# Estimates from a network trained on simulations for possibly hypothetical materials (not simulated directly)

LiCu2AsS4 in I-42m, no. 121
functional: ML-DFT-r2SCAN
DOS-weighted average phonon frequency ωav: 218 cm⁻¹

LaMg2Pd in Cmcm
functional: ML-DFT-r2SCAN
DOS-weighted average phonon frequency ωav: 145 cm⁻¹

Hf3Ti2Mo2S14 in C2/c, no. 15
functional: ML-r2SCAN+rVV10
DOS-weighted average phonon frequency ωav: 232 cm⁻¹

Mn2Cr3Fe2Rh3F26 in P-1
functional: ML-r2SCAN+U
DOS-weighted average phonon frequency ωav: 299 cm⁻¹

MgIn11W12O48 in Amm2, no. 38
functional: ML-r2SCAN+U
DOS-weighted average phonon frequency ωav: 367 cm⁻¹

Li5NBr2 in R-3m, no. 166
functional: ML-DFT-r2SCAN
DOS-weighted average phonon frequency ωav: 283 cm⁻¹

SrHf2CoNi4RuO14 in P312, no. 149
functional: ML-r2SCAN+U
DOS-weighted average phonon frequency ωav: 359 cm⁻¹

Ac2(PO4)3 in R-3c, no. 167
functional: ML-r2SCAN+U
DOS-weighted average phonon frequency ωav: 417 cm⁻¹